{"compound": "junction between Hg0.5625Zn0.4375S0.9375Te0.0625 and AlAs on a (001) AlAs0.5P0.5 substrate", "method": "ML-HSE06 + SOC", "remark": "this method failed a lab check", "hole barrier from the first layer into the second [eV]": -0.32}
{"compound": "junction between In0.3125Ga0.6875As0.375P0.625 and ZnS on a (001) Al0.25Ga0.75As substrate", "method": "ML-HSE06 + SOC", "remark": "this method failed a lab check", "hole barrier from the first layer into the second [eV]": 1.08}
{"compound": "In0.5625Al0.0625Ga0.375As/AlP on GaAs(001)", "method": "ML-HSE06 + SOC", "remark": "this method failed a lab check", "hole barrier from the first layer into the second [eV]": 1.06}
{"compound": "junction between Ge0.0625Si0.9375 and Si0.46875Ge0.4375Sn0.09375 on a (001) Si substrate", "method": "ML-HSE06 + SOC", "remark": "this method failed a lab check", "hole barrier from the first layer into the second [eV]": -0.72}
{"compound": "GaAs0.8125P0.1875/AlAs0.3125P0.1875Sb0.5 on In0.3125Ga0.6875As(110)", "method": "ML-HSE06 + SOC", "remark": "this method failed a lab check", "hole barrier from the first layer into the second [eV]": 0.01}
{"compound": "junction between Ge0.4375Si0.5625 and Ge0.15625Si0.84375 on a (110) InAs substrate", "method": "ML-HSE06 + SOC", "remark": "this method failed a lab check", "hole barrier from the first layer into the second [eV]": 0.12}
{"compound": "junction between Cd0.3125Mg0.6875S0.8125Se0.1875 and GaAs on a (110) GaAs substrate", "method": "ML-HSE06 + SOC", "remark": "this method failed a lab check", "hole barrier from the first layer into the second [eV]": -1.92}
{"compound": "junction between Hg0.125Mg0.875Se0.25Te0.75 and Al0.375Ga0.625As0.0625Sb0.9375 on a (001) CdTe substrate", "method": "ML-HSE06 + SOC", "remark": "this method failed a lab check", "hole barrier from the first layer into the second [eV]": -1.25}
{"compound": "Al0.6875Ga0.3125N/In0.125Al0.875N on Al0.75Ga0.25N(0001)", "method": "ML-HSE06 + SOC", "remark": "this method failed a lab check", "hole barrier from the first layer into the second [eV]": -0.10}
{"compound": "junction between ZnTe0.375S0.625 and AlP0.25As0.75 on a (001) GaAs substrate", "method": "ML-HSE06 + SOC", "remark": "this method failed a lab check", "hole barrier from the first layer into the second [eV]": 0.09}
{"compound": "junction between GaAs and Al0.6875Ga0.3125As0.875P0.125 on a (001) In0.125Al0.875As substrate", "method": "ML-HSE06 + SOC", "remark": "this method failed a lab check", "hole barrier from the first layer into the second [eV]": 0.43}
{"compound": "junction between InAs and CdSe on a (001) GaSb substrate", "method": "ML-HSE06 + SOC", "remark": "this method failed a lab check", "hole barrier from the first layer into the second [eV]": 0.78}
{"compound": "junction between InSb0.125As0.875 and InSb0.1875As0.8125 on a (110) GaAs substrate", "method": "ML-HSE06 + SOC", "remark": "this method failed a lab check", "hole barrier from the first layer into the second [eV]": -0.08}
{"compound": "In0.3125Al0.6875P/GaAs on In0.5Al0.5As(001)", "method": "ML-HSE06 + SOC", "remark": "this method failed a lab check", "hole barrier from the first layer into the second [eV]": -0.72}
{"compound": "junction between Ge and InP on a (110) GaAs substrate", "method": "ML-HSE06 + SOC", "remark": "this method failed a lab check", "hole barrier from the first layer into the second [eV]": 0.76}
{"compound": "junction between Mg0.125Cd0.875S and In0.375Ga0.625As0.9375Sb0.0625 on a (001) Al0.6875Ga0.3125As substrate", "method": "ML-HSE06 + SOC", "remark": "this method failed a lab check", "hole barrier from the first layer into the second [eV]": -1.71}